compound & symmetry & system & theory & remark & result \\
\hline
interface of LaAl0.75Sc0.25O3 with LaAl0.5Sc0.5O3 (substrate: LSAT(001)) & - & - & an ML model of a dielectric-dependent hybrid with spin–orbit coupling & this method failed a lab check & ΔE_v (LaAl0.75Sc0.25O3 relative to LaAl0.5Sc0.5O3) 0.03 eV \\
LiAgTe2Se2 & P21/c & - & ML-r2SCAN & - & ε_s 23.5 \\
Mg2Cd2TeSe3 & C2 & Ni on Mg's site & ML-HSE06 & further charges may be stable & (0/1−) thermodynamic transition level above the valence band edge 1.92 eV \\
Ca21Bi22Pt3Rh8 & Pnma & - & ML-r²SCAN+rVV10 & - & ω_p 1.89 eV \\
monoclinic Ca3YMn3O15B4 & Pm & - & ML-r²SCAN+U & - & modulus of rigidity (G) 57 GPa \\
monoclinic SrBaGeS4 & P2_1/m & - & ML-r²SCAN+rVV10 & - & average electron effective mass 0.79 m_0 \\
interface of MgS with AlPSb (Sb content 50%) (substrate: GaAs(001)) & - & - & ML-HSE06 with spin–orbit coupling & this method failed a lab check & ΔE_c (AlP0.5Sb0.5 relative to MgS) -0.38 eV \\
tetragonal PdMo3 & P4/mmm & (112) facet & ML-r2SCAN & - & surface energy γ 2.65 J/m2 \\
Ga4SbP3 & P-43m & - & ML-r²SCAN and r²SCAN+rVV10 & - & ε_s 12.9 \\
cubic Si4CN3 & Pm-3m & neutral v_N defect, nitrogen-rich environment & ML-r2SCAN & - & ΔE_f 2.65 eV \\
tetragonal Sc5Zr3As3S5 & P-4m2 & - & ML-r2SCAN & - & heat of formation -1.81 eV per atom \\
ZrTiZn4 & F-43m & - & ML-r2SCAN & - & modulus of rigidity (G) 73 GPa \\
Ru(0001)/Ti-terminated CaTiO3(010) (orthorhombic perovskite type) stack & - & - & ML-r²SCAN+rVV10 & this method failed a lab check & interfacial work of separation 1.87 J/m2 \\
orthorhombic Zr6C4As & Cmcm & pair of As_Zr and Zr_As antisite defects, charge: 0 & ML-r2SCAN & - & formation energy of a close antisite pair 7.23 eV \\
orthorhombic CrAuCuO5 & Pbcm & (001) facet, from the bulk band edges & ML-r²SCAN+U & - & valence band maximum below the vacuum level 6.93 eV \\
orthorhombic PtO2(100)/tetragonal CaO2(001) stack & - & - & ML-r²SCAN+rVV10 with HSE06 band edges & - & ΔE_v (PtO2 relative to CaO2) 0.08 eV \\